Calculated results with some random noise added

approximate r2SCAN run on HfO2 (space group Pca21), Ti migration by the interstitial mechanism, polar orthorhombic, charge +4 finished: [0 0 1] migration barrier = 2.88 eV
approximate HSE06 run on fluorite-type calcium fluoride (space group Fm-3m, cubic), Brᵢ diffusion, singly negative finished: ΔEm for migration in the (1 1 1) plane = 0.13 eV
approximate r2SCAN run on 3C-silicon carbide (space group F-43m, cubic), diffusion of the S(Si)-v(Si) complex, net charge 0, unpaired electrons: 2 finished: barrier to long-range migration in three dimensions = 4.8 eV
approximate r2SCAN run on zinc telluride, Auᵢ diffusion, singly negative finished: barrier to long-range migration in three dimensions = 0.63 eV